Estimates, from a fitted model

# ML-estimated melting point [K]; ML-estimated thermal expansion coefficient [10⁻⁶/K]; ML-estimated atomic volume [Å³]; ML-estimated thermal conductivity [W/(m K)]; ML-estimated maximum zone-centre phonon frequency [cm⁻¹]
BaIr3 | 1800, 9, 19.64, 8, 231
Ge2O11Re2Sr2 | 1500, 7.9, 13.24, 4.2, 804
Pr2MgSe4 | 1600, 11, 26.5, 1.3, 252
Fm-3m Rb1.91Li0.09TeBr6 | 950, 39, 34.6, 0.44, 215
Tl9InTe6 | 820, 21, 32.3, 0.38, 135
NaTi2SbO6 | 1300, 11, 12.37, 1.8, 852
Cu(NbO4)2 | 1100, 10, 14.10, 3.3, 943
Al3Nb5 | 2100, 9, 17.01, 15, 427
Ag0.6Ge0.4 | 780, 21, 17.81, 27, 206
Cl24Cs9PrSe3 | 820, 42, 31.9, 0.42, 320
Cd2LuO6P | 1700, 8, 12.60, 2.5, 1020
cesium hexabromohafnate | 1100, 36, 35.5, 0.54, 216
Br6PbRb2 | 730, 38, 34.8, 0.45, 191
KS2Ti | 1600, 19, 20.9, 2.0, 377
Cs2NaAgCl4 | 710, 34, 30.6, 0.36, 239
Cl6NaRb2Ti | 870, 30, 26.9, 0.80, 312
Br3Tl | 430, 35, 33.8, 0.43, 220
HfSe6Ti2 | 1400, 16, 22.6, 2.8, 282
MnYb | 1100, 20, 23.4, 5.6, 172
CoI3 | 560, 29, 33.9, 1.1, 224
CaSi5 | 1200, 9, 19.39, 14, 470
CuBi(TeSe3)2 | 670, 15, 27.1, 0.65, 233
I4_1 KReS4 | 880, 30, 25.6, 1.9, 502
HfNb2 | 2100, 7.5, 19.53, 17, 218
AgP2SbSe6 | 770, 16, 25.2, 1.2, 452
Mn8Sb9Tm26 | 1600, 12, 25.1, 1.4, 205
Rb2LiReO5 | 1000, 28, 16.16, 1.2, 920
NdTl3Br6 | 750, 30, 33.4, 0.30, 148
Fm-3m Br6CeCs3 | 1000, 29, 44.2, 0.54, 164
Cu2.09Zn0.954Mg0.106Ge0.95Se4 | 1100, 9, 21.8, 2.7, 291
Im-3 O2P | 580, 25, 13.88, 4.8, 1339
F16HoLi7Pr2 | 1100, 22, 11.25, 1.9, 557